Estimates, from a fitted model

# ML-estimated highest zone-centre phonon frequency [cm⁻¹]
K₄Au₆O₅: 600
Al₂NiS₄: 520
Cs₂Rb₂MnSn₄Br₁₄: 190
Ba₃LaSb₃: 150
Cs₅Er₄Si₄O₁₆F: 970
CdH₂: 1400
TiFeBi₀.₈₄Nd₀.₁₆PbO₆: 710
CuF₄Zn: 580
Se2Pt3Te8: 190
Sr3H12Pt2: 2100
Eu₂DyNbO₆: 700
Te₂WO₇: 960
Sc₁.₉₃Cr₀.₀₇Si₂O₇: 1100
CsVCl₄O: 890
NbGe (P2₁3, No. 198): 300
Eu₀.₉₄Sr₀.₀₆B₆: 1300
KIF6: 570
Cu0.12Ge0.88O2: 980
K2NaSc0.97Mn0.03F6: 530
Ag3PS3: 500
Sr₂HfIrS₆: 400
KHf₂P₃O₁₂: 1200
LaZrNbO₆: 820
Mg₂As₀.₄₃P₁.₅₇O₇: 1200